Surrogate-model predictions

| Compound | Method | Work of separation [J/m²] |
|---|---|---|
| LaAlO<sub>3</sub>(01-12) [R-3c]/Mg<sub>2</sub>Si(111) [Fm-3m] stack | ML-estimated r2SCAN+rVV10 | 1.2 |